Typical value at room temperature, ML-estimated heat conductivity of MgHfP2: 22.4 W/(m K)
Typical value at room temperature, ML-estimated heat conductivity of Al<sub>2</sub>GeO<sub>4</sub>: 4.55 W/(m K)